Machine-learning estimates, not calculations

orthorhombic yttrium(III) fluoride, interstitial N diffusion, q=-1 by ML-r2SCAN => migration barrier 0.8 eV
corundum aluminum(III) oxide, interstitial Mn diffusion, q=+4 by ML-r2SCAN => migration barrier 3.67 eV
zincblende zinc monoselenide, interstitial Au diffusion, q=-1 by ML-predicted r2SCAN => migration barrier 0.75 eV
3C-carborundum, interstitial W diffusion, q=+4 by estimated HSE06 => migration barrier 2.84 eV
rocksalt magnesium monoxide, migration of the Na(Mg)–V(Mg) pair, q=-3 by ML-r2SCAN => migration barrier 2.04 eV
zincblende zinc telluride, interstitial Ru diffusion, q=+4 by estimated r2SCAN => migration barrier 1.38 eV
GaN (P63mc), As migration by the vacancy mechanism, wurtzite, on N's site, paired with a vacancy of N, charge -1 by surrogate HSE06 => migration barrier 4.5 eV
fluorite-type calcium difluoride, interstitial Pt diffusion, q=+2 by ML-estimated r2SCAN => migration barrier 2.09 eV
rutile germanium(IV) oxide, interstitial N diffusion, q=+3 by surrogate r2SCAN => migration barrier 1.47 eV